Properties predicted by machine learning for known or invented materials (not simulated directly).

Crystal, Symmetry, Case, Functional, Remark, Result
C4H4AgF4Na2NbO, #64, -, ML-r²SCAN and r²SCAN+rVV10, -, electronic permittivity 2.9
Si2O3, P21/m, -, ML-r²SCAN and r²SCAN+rVV10, -, static dielectric constant 5.6
ScRh3 deposited on AlAs(001), -, -, ML-r2SCAN, -, interface energy 0.0 J/m²
amorphous Ge89Mg7Sc4 oxide, -, -, ML-r²SCAN with HSE06's shift, a learned potential made the glass; this method failed a lab check, predicted Tauc gap 4.6 eV
Cs2RbKV2O7, C2/m, -, "ML-r²SCAN, quasi-harmonic to first order", -, mean linear thermal expansion at 300 K by r2SCAN 22 10⁻⁶/K
In0.0625Al0.9375As0.5P0.5/Ga0.5625In0.4375As (substrate: Ge(110)), -, -, ML-HSE06 with spin–orbit coupling, this method failed a lab check, electron barrier from the first layer into the second -0.3 eV
Ca3SnO4, I-43m, -, ML-HSE06, -, predicted band gap 2.5 eV
V3Rh2In3 intermetallic, #71, -, ML-r2SCAN, -, predicted band gap 0.0 eV
"non-crystalline gallium-antimony-sulfur (10 at.% Ga, 30 at.% Sb and 60 at.% S)", -, -, an ML model of a learned potential, -, density 3.9 g/cm³
"ZnTe(110) (F-43m)/RbNdS2(10-11) (R-3m) interface, lattice match 2", -, -, ML-r²SCAN+rVV10 with HSE06 band edges, 4f levels left out, valence offset (film less substrate) 1.1 eV
Pd(001) in contact with SrHfO3(001) (orthorhombic perovskite type), -, -, ML-r²SCAN+rVV10 with HSE06 band edges, -, electron barrier 2.7 eV
ordered Ba0.5Ca0.5Ga2O4, #1, -, ML-HSEsol, -, predicted band gap 4.8 eV
MnFe5B3 (manganese iron boride), #21, -, ML-r2SCAN, -, resistivity at 300 K 35 μΩ cm
Li3SbS3, Pna21, (110) surface, ML-r2SCAN, -, ionization potential 5.5 eV
bilayer ZrGeTe4, -, -, ML-r²SCAN+rVV10, this method failed a lab check, work of separation 0.35 J/m²
InNb3O9, P21/m, -, ML-HSE06, -, predicted band gap 4.1 eV
Bi4Ge3O12(100) (I-43d)/Cu2ZnGeS4(001) (I-42m) interface, -, -, ML-r²SCAN+rVV10 with HSE06 band edges, -, valence offset (film less substrate) -2.5 eV
BaCaIrN (barium calcium iridium nitride), #65, "interstitial N (N(i)) diffusion, path: the easiest", ML-r²SCAN on a learned potential's paths, -, migration barrier 1.0 eV
"non-crystalline Ti–Sb–Te–S (14 at.% Ti, 20 at.% Sb, 29 at.% Te and 37 at.% S)", -, -, ML-r2SCAN, a learned potential made the glass, static dielectric constant 30
CeFe4P12 (cerium iron phosphide), #204, "B-on-P substitution, at the chemical potential limit most favorable to the defect", ML-r²SCAN with HSE06 band edges, further charges may be stable, formation energy with Fermi level in mid gap 2.6 eV
Ti3Sr3O (titanium strontium oxide), #227, -, ML-r2SCAN, -, plasma frequency 1.3 eV
"non-crystalline B-Si-O-N (cation ratio B:Si = 57:43, N/(N+O) = 0.47)", -, -, ML-r²SCAN with HSE06's shift, a learned potential made the glass; this method failed a lab check, predicted Tauc gap 5.0 eV
BaMg3(TiO3)4, #155, Cl-on-O substitution, ML-r²SCAN with HSE06 band edges, further charges may be stable, transition level above valence band (0/-1) 4.2 eV
ZnS(110) (F-43m)/PbBrF(001) (P4/nmm) interface, -, -, ML-r²SCAN+rVV10 with HSE06 band edges, -, valence offset (film less substrate) 1.0 eV
K4YNp3O12 (potassium yttrium neptunium oxide), #12, -, ML-r²SCAN+U and HSE06, -, static dielectric constant 16
BiO(NO3), P21/c, Br on O's site, ML-HSE06, further charges may be stable, transition level above valence band (+1/0) 2.2 eV
Sb2SiSe5, #36, "F-on-Se substitution, at the chemical potential limit most favorable to the defect", ML-r²SCAN+rVV10 with HSE06 band edges, further charges may be stable, formation energy with Fermi level in mid gap 0.7 eV
crystalline MoVN2 in contact with a-HfO2, -, -, ML-r2SCAN, a learned potential made the glass, unrelaxed work of separation 2.0 J/m²
(210) SrCaTiCrO6 surface, #216, -, ML-r²SCAN+rVV10, -, surface energy 1.4 J/m²
CsPdAsS4, I4/mcm, -, ML-HSE06, -, predicted band gap 2.6 eV
AlSb (aluminium antimonide), -, (100) slab, ML-r²SCAN+rVV10, -, surface energy 1.0 J/m²
InP0.9375As0.0625/Mg0.625Hg0.375Se (substrate: InAs0.5P0.5(001)), -, -, ML-HSE06 with spin–orbit coupling, this method failed a lab check, hole barrier from the first layer into the second 0.6 eV